Estimated by a model fitted to DFT

Formula & Symmetry & Case & Method & Remark & Result \\
\hline
wurtzite GaN & - & nearest-neighbor pair of an extra, interstitial O atom and Be in place of one Ga atom & surrogate HSE06 & shallow levels aren't counted & ε(0/-1) − E_V 1.11 eV \\
β-Ga2O3 & - & Ti on the Ga sublattice paired with one Ni atom in an interstitial position at nearest-neighbour distance & ML-HSE06 & shallow levels aren't counted & transition level above valence band (+2/+1) 2.74 eV \\
hafnon, HfSiO4 & - & La in place of one Hf atom next to a H interstitial & ML-HSE06 & shallow levels aren't counted & ε(0/-2) referenced to the valence band edge 5.05 eV \\
corundum (Al2O3) & - & Li on Al's site next to Li on Al's site & ML-predicted HSE06 & shallow levels aren't counted & thermodynamic -1/-2 level above the valence band 1.78 eV \\
anatase TiO2 & - & Fe on Ti's site next to interstitial H & ML-estimated HSE06 & shallow levels aren't counted & 0/-1 charge-state transition energy above the VBM 3.3 eV \\
c-In2O3 & - & Hf_In-W_In pair & ML-HSE06 & shallow levels aren't counted & ε(+4/+3) referenced to the valence band edge 2.22 eV \\
m-HfO2 & - & N_O-Fe_i pair & estimated HSE06 & shallow levels aren't counted & (+5/+3) level measured from the valence band maximum 0.76 eV \\
wurtzite ZnO & P63mc & nearest-neighbour configuration of F occupying one O site and the Fe_Zn substitutional defect & estimated HSE06 & shallow levels aren't counted & E(+2/+1) − E_VBM 1.02 eV \\
hexagonal La2O3 & - & C atom at an interstitial site next to a Cl_i interstitial & surrogate HSE06 & shallow levels aren't counted & thermodynamic -1/-3 level above the valence band 3.83 eV \\
monoclinic ZrO2 & P21/c & 1NN complex of substitutional Ag on the Zr site with the In-on-Zr substitution & surrogate HSE06 & shallow levels aren't counted & transition level above valence band (-2/-3) 2.07 eV \\
C-type Y2O3 & - & nearest-neighbour pair of one Na atom in an interstitial position and Sn at a site normally held by Y & ML-predicted HSE06 & shallow levels aren't counted & position of the -1/-2 level above the VBM 5.19 eV \\
diamond & - & P-on-C substitution directly beside interstitial Fe & ML-predicted HSE06 & shallow levels aren't counted & ε(+2/+1) referenced to the valence band edge 2.24 eV \\
molybdenite (MoS2) & P63/mmc & complex of a Si atom occupying a Mo site and Sn on the Mo site & surrogate HSE06 & shallow levels aren't counted & -2/-3 level, VBM-referenced 1.24 eV \\
α-quartz SiO2 & - & Ag_Si-C_Si pair & ML-HSE06 & shallow levels aren't counted & -2/-3 charge-state transition energy above the VBM 4.47 eV \\
MgO & Fm-3m & N on O's site next to Zn on Mg's site & ML-HSE06 & shallow levels aren't counted & location of ε(+1/0) above the valence band edge 1.21 eV \\
orthorhombic Si2N2O & - & Cu occupying one Si site paired with one Fe atom in an interstitial position at nearest-neighbour distance & ML-predicted HSE06 & shallow levels aren't counted & (+1/0) level measured from the valence band maximum 1.12 eV \\
zinc-blende GaAs & - & N on the As sublattice and F occupying one As site side by side & ML-predicted HSE06 & shallow levels aren't counted & ε(0/-2) − E_V 1.31 eV \\
wurtzite AlN & - & complex of Zn on the Al site and a N atom at an interstitial site & ML-HSE06 & shallow levels aren't counted & -1/-2 level, VBM-referenced 3.51 eV \\
zinc-blende InP & - & complex of Ga on the P site and Ga substituting for P & surrogate HSE06 & shallow levels aren't counted & transition level for 0/-1 relative to the VBM 0.95 eV \\
beta-Si3N4 & P63/m & B on Si's site next to Ca on Si's site & ML-estimated HSE06 & shallow levels aren't counted & ε(+1/0) above the valence band maximum 0.37 eV \\
SiGe, ordered as zinc blende (the real alloy is random) & - & sulfur replacing a silicon atom next to a missing germanium atom & estimated HSE06 & shallow levels aren't counted & 0/-1 thermodynamic level (from VBM) 0.62 eV \\
crystalline InGaZnO4, with Ga and Zn ordered in rows & - & one Ga atom in place of a host O atom adjacent to substitutional Ga on the Zn site & ML-predicted HSE06 & shallow levels aren't counted & transition level above valence band (+2/+1) 1.81 eV \\
Hf0.5Zr0.5O2 in hafnia's polar orthorhombic form, with Hf and Zr in alternate (001) planes & - & 1NN complex of an extra Li atom between lattice sites with C at an interstitial site & ML-HSE06 & shallow levels aren't counted & transition level above valence band (+5/+1) 2.9 eV \\
diamond cubic Si & Fd-3m & Ag_Si-Li_i complex & ML-HSE06 & shallow levels aren't counted & (-1/-2) level measured from the valence band maximum 1.12 eV \\